## Eu2Rh5B4 (space group Fmmm, no. 69)
ML-DFT-r2SCAN results
resistivity ρ at 300 K: 40.5 uOhm cm